Machine-learning estimates, not calculations

zinc-blende SiC, aluminum–arsenic defect pair (Al_Si–As_Si) by ML-HSE06 hybrid DFT → E_bind for Al_Si⁻¹ + As_Si⁺¹ ⇌ (Al_Si–As_Si)⁰ (positive if bound) 0.44 eV
HfZrO4 (space group Pc), Ag on Zr's site next to K on Hf's site, an ordered alloy by ML-HSE06 hybrid DFT → E_bind for Ag_Zr⁻¹ + K_Hf⁰ ⇌ (Ag_Zr–K_Hf)⁻¹ (positive if bound) 1.32 eV
rhombohedral LiTaO₃, boron hopping between interstitial positions, singly positive by ML-predicted r2SCAN meta-GGA → migration barrier 1.25 eV
rutile GeO₂, indium–copper defect pair (In_Ge–Cuᵢ) by surrogate HSE06 hybrid DFT (remark: shallow levels aren't counted) → (+1/0) level relative to the valence band maximum 2.24 eV
GaAs, strontium–lithium defect pair (Sr_Ga–Liᵢ) by surrogate HSE06 hybrid DFT → E_bind for neutral defects (positive if bound) 1.74 eV
wurtzite GaN (space group P63mc), Ca on Ga's site next to Y on Ga's site by estimated HSE06 hybrid DFT → E_bind for Ca_Ga⁰ + Y_Ga⁰ ⇌ (Ca_Ga–Y_Ga)⁰ (positive if bound) -0.01 eV
zinc-blende GaSb (space group F-43m), F on Sb's site next to interstitial Li by ML-estimated HSE06 hybrid DFT → E_bind for neutral defects (positive if bound) 0.86 eV
ferroelectric orthorhombic HfO₂, tellurium–chromium defect pair (Te_O–Crᵢ) by estimated HSE06 hybrid DFT → E_bind for Te_O⁰ + Crᵢ⁻² ⇌ (Te_O–Crᵢ)⁻² (positive if bound) 0.85 eV
monoclinic ZrO₂, arsenic–oxygen defect pair (As_O–O_Zr) by ML-estimated HSE06 hybrid DFT → E_bind for As_O⁻¹ + O_Zr⁰ ⇌ (As_O–O_Zr)⁻¹ (positive if bound) 2.44 eV
ZnO, carbon–fluorine defect pair (C_O–F_O) by ML-HSE06 hybrid DFT → E_bind for C_O⁺⁴ + F_O⁺¹ ⇌ (C_O–F_O)⁺⁵ (positive if bound) -1.47 eV
C (space group Fd-3m), Au on C's site next to Pt on C's site by ML-predicted HSE06 hybrid DFT → E_bind for Au_C⁻¹ + Pt_C⁰ ⇌ (Au_C–Pt_C)⁻¹ (positive if bound) 5.19 eV
InGaZnO₄ (space group P2/m), aluminum–sulfur defect pair (Al_Ga–S_O), an ordered alloy by estimated HSE06 hybrid DFT → E_bind for Al_Ga⁰ + S_O⁺² ⇌ (Al_Ga–S_O)⁺² (positive if bound) 0.06 eV
low quartz (SiO₂), sodium–silicon defect pair (Naᵢ–Siᵢ) by estimated HSE06 hybrid DFT (remark: shallow levels aren't counted) → (+1/0) level relative to the valence band maximum 4.97 eV
Ge, tin–tellurium defect pair (Sn_Ge–Te_Ge) by surrogate HSE06 hybrid DFT → E_bind for n-type limit, EF = Ec (positive if bound) 0.06 eV
β-Si₃N₄, nitrogen–phosphorus defect pair (N_Si–P_Si) by estimated HSE06 hybrid DFT → E_bind for neutral defects (positive if bound) 3.66 eV
MgO, vacancy–nickel defect pair (V_O–Niᵢ) by estimated HSE06 hybrid DFT (remark: shallow levels aren't counted) → (+2/+1) level relative to the valence band maximum 2.84 eV
sinoite (Si₂N₂O), fluorine–sodium defect pair (Fᵢ–Naᵢ) by surrogate HSE06 hybrid DFT (remark: shallow levels aren't counted) → (+1/0) level relative to the valence band maximum 0.35 eV
antiferrodistortive SrTiO₃, beryllium–antimony defect pair (Be_Ti–Sb_Sr) by ML-estimated HSE06 hybrid DFT → E_bind for EF = Ev + Eg/2 (positive if bound) 0.58 eV
hexagonal La2O3 (space group P-3m1), K on La's site next to W on La's site by surrogate HSE06 hybrid DFT → E_bind for neutral defects (positive if bound) 5.88 eV
AlN, carbon–titanium defect pair (C_Al–Ti_Al) by ML-HSE06 hybrid DFT → E_bind for neutral defects (positive if bound) 1.16 eV
bromellite (BeO), silicon–titanium defect pair (Si_Be–Ti_Be) by ML-HSE06 hybrid DFT (remark: shallow levels aren't counted) → (+2/0) level's depth below the conduction band minimum 3.55 eV
diamond cubic Si (space group Fd-3m), N on Si's site next to Pd on Si's site by ML-estimated HSE06 hybrid DFT (remark: shallow levels aren't counted) → (0/-1) level's depth below the conduction band minimum 0.52 eV
cubic ZnS, zinc–vacancy defect pair (Zn_S–V_Zn) by ML-HSE06 hybrid DFT → E_bind for EF = Ev + Eg/2 (positive if bound) 3.1 eV
anatase TiO₂ (space group I4₁/amd), chlorine–lanthanum defect pair (Cl_O–La_Ti) by estimated HSE06 hybrid DFT → E_bind for n-type limit, EF = Ec (positive if bound) 0.16 eV